Provenance: each value below was estimated by a machine-learned model emulating the named method, and none was calculated or measured. Some random noise has been added.

[surrogate r2SCAN] The segregation energy (negative when the best interface site is more stable than a site inside the semiconductor) for interstitial Sc at the interface between IrGe (MnP type) and Si(111) (remark: an idealized interface) is -3.74 eV.
The surrogate HSE06 result for the neutral complex binding energy of SiGe with a single P atom replacing Ge sitting right next to Co at a site normally held by Ge is 1.05 eV.
The surrogate r2SCAN value of the best-site segregation energy (interface minus semiconductor interior) for Ti at an interstitial site placed at the Pd3P (relaxed from COD 1539070)-on-SiGe(001) interface (remark: an idealized interface) is about -2.16 eV.
Property: association energy (energy released on pairing, with all species neutral); system: Sr on the Zn sublattice as a nearest neighbour of In on the Zn sublattice in ZnS; surrogate HSE06 value: 0.39 eV.
The surrogate HSE06 neutral complex binding energy for Ta at a site normally held by Ge and a substitutional Zr atom on neighbouring sites in Ge (Fd-3m) is 1.8 eV.
With the surrogate HSE06 functional, the neutral binding energy (referenced to the two isolated neutral defects, positive if pairing is favoured) for the 1NN complex of the Au_i defect with the S_N substitutional defect in GaN (P63mc) works out to 2.2 eV.
